Machine-learning estimates, not calculations

Calculations on Mo at a site normally held by Hf next to interstitial F in polar orthorhombic HfO2 with estimated HSE06 (remark: shallow levels aren't counted) yield a transition level above valence band (+1/0) of 2.9 eV.